Estimates for ideal, clean interfaces

## cubic Cu3Au (100)/cubic Ir (100)
surrogate r2SCAN+rVV10 results
ideal work of separation (W_sep): 5.38 J/m^2

## orthorhombic Pd3S (111)/rhombohedral Ca2AsI (0001)
surrogate r2SCAN+rVV10 results
remark: this method failed a lab check: work of separation
ideal work of separation (W_sep): 0.81 J/m^2

## Ia-3 Ho2O3(110) on Pnma ScAlO3(001)
surrogate r2SCAN+rVV10 results
ideal work of separation (W_sep): 2 J/m^2

## cubic SrCl2 (110)/orthorhombic Si2CN4 (100)
surrogate r2SCAN+rVV10 results
ideal work of separation (W_sep): 0.81 J/m^2

## rhombohedral Sb (01-15)/B2 VTc (111)
surrogate r2SCAN+rVV10 results
ideal work of separation (W_sep): 3.36 J/m^2

## monoclinic CuAl (10-1)/cubic Ir (111)
surrogate r2SCAN+rVV10 results
ideal work of separation (W_sep): 4.57 J/m^2

## scheelite-type CaZnF4 (001)/cubic Cu3TaS4 (110)
surrogate r2SCAN+rVV10 results
ideal work of separation (W_sep): 0.52 J/m^2

## hexagonal Sm (0001)/tetragonal CoSn2 (100)
surrogate r2SCAN+rVV10 results
ideal work of separation (W_sep): 2.47 J/m^2

## orthorhombic FeSe2 (001)/orthorhombic Bi2O2S (021)
surrogate r2SCAN+rVV10 results
ideal work of separation (W_sep): 0.62 J/m^2

## C49 ZrSi2 (001)/monoclinic NbTe2 (10-1)
surrogate r2SCAN+rVV10 results
ideal work of separation (W_sep): 1.16 J/m^2

## R-3m CaCN2(01-12) on Pm-3m KHgF3(110)
surrogate r2SCAN+rVV10 results
ideal work of separation (W_sep): 1.11 J/m^2

## Pb (111) on MgF2 (100)
surrogate r2SCAN+rVV10 results
remark: this method failed a lab check: a work of adhesion's change between two substrates
separation work: 0.29 J/m^2

## hexagonal MoC (10-10)/orthorhombic SrSnO3 (010)
surrogate r2SCAN+rVV10 results
remark: this method failed a lab check: work of separation
ideal work of separation (W_sep): 2.18 J/m^2

## body-centered tetragonal In (101)/orthorhombic antiperovskite Sr3SiO (010)
surrogate r2SCAN+rVV10 results
remark: this method failed a lab check: work of separation
ideal work of separation (W_sep): 1.2 J/m^2

## bcc Cs (100)/hexagonal Hf (10-11)
surrogate r2SCAN+rVV10 results
ideal work of separation (W_sep): 0.81 J/m^2

## antiperovskite Ti3AlC (100)/rock-salt CdO (100)
surrogate r2SCAN+rVV10 results
remark: this method failed a lab check: work of separation
ideal work of separation (W_sep): 2.67 J/m^2